SrCaCdP$_{2}$ (space group Cmc2$_{1}$), for T = 300 K by ML-r2SCAN+rVV10 -> upper cut-off frequency enclosing 90% of the integrated spectral thermal conductivity κ(ω) 130 1/cm
Na$_{2}$GaBSe$_{4}$ (space group P2/m), for T = 300 K by ML-r2SCAN -> upper cut-off frequency enclosing 90% of the integrated spectral thermal conductivity κ(ω) 151 1/cm
Rb$_{2}$Li$_{2}$PtO$_{4}$ (space group P$\bar{1}$), for T = 300 K by ML-r2SCAN -> upper cut-off frequency enclosing 90% of the integrated spectral thermal conductivity κ(ω) 231 1/cm
Lu$_{3}$ONS$_{2}$ (space group I23), for T = 300 K by ML-r2SCAN -> upper cut-off frequency enclosing 90% of the integrated spectral thermal conductivity κ(ω) 100 1/cm
ordered In$_{0.75}$Al$_{0.25}$P (space group P$\bar{4}$3m), for T = 300 K by ML-r2SCAN -> upper cut-off frequency enclosing 90% of the integrated spectral thermal conductivity κ(ω) 94 1/cm
Ca$_{3}$As$_{2}$P (space group P$\bar{6}$2m), for T = 300 K by ML-r2SCAN+rVV10 -> upper cut-off frequency enclosing 90% of the integrated spectral thermal conductivity κ(ω) 148 1/cm
NaCdP$_{2}$S$_{6}$ (space group Fdd2), for T = 300 K by ML-r2SCAN -> upper cut-off frequency enclosing 90% of the integrated spectral thermal conductivity κ(ω) 65.5 1/cm
Sr$_{2}$Si (space group Fm$\bar{3}$m), for T = 300 K by ML-r2SCAN -> upper cut-off frequency enclosing 90% of the integrated spectral thermal conductivity κ(ω) 113 1/cm
Y$_{6}$Sc$_{3}$Al$_{2}$BAu$_{6}$S$_{12}$ (space group P$\bar{1}$), for T = 300 K by ML-r2SCAN+rVV10 -> upper cut-off frequency enclosing 90% of the integrated spectral thermal conductivity κ(ω) 156 1/cm
K$_{2}$MgHfO$_{4}$ (space group P2/m), for T = 300 K by ML-r2SCAN -> upper cut-off frequency enclosing 90% of the integrated spectral thermal conductivity κ(ω) 251 1/cm
Ba$_{9}$Mg$_{2}$Sc$_{7}$HN$_{14}$ (space group Pmn2$_{1}$), for T = 300 K by ML-r2SCAN -> upper cut-off frequency enclosing 90% of the integrated spectral thermal conductivity κ(ω) 279 1/cm
Sc$_{4}$O$_{5}$S (space group P3m1), for T = 300 K by ML-r2SCAN+rVV10 -> upper cut-off frequency enclosing 90% of the integrated spectral thermal conductivity κ(ω) 274 1/cm
SmSbO$_{3}$ (space group Pnma), for T = 300 K by ML-r2SCAN+rVV10 -> upper cut-off frequency enclosing 90% of the integrated spectral thermal conductivity κ(ω) 188 1/cm
MgSnAsP (space group I212121), at 300 K by ML-r2SCAN -> upper cut-off frequency enclosing 90% of the integrated spectral thermal conductivity κ(ω) 88 1/cm
C$_{14}$H$_{11}$BrN$_{2}$O$_{4}$ (space group P$\bar{1}$), for T = 300 K by ML-r2SCAN+rVV10 -> upper cut-off frequency enclosing 90% of the integrated spectral thermal conductivity κ(ω) 156 1/cm
Ba$_{4}$Sr$_{6}$Ca$_{2}$CrS$_{14}$ (space group P1), for T = 300 K by ML-r2SCAN+rVV10 -> upper cut-off frequency enclosing 90% of the integrated spectral thermal conductivity κ(ω) 96 1/cm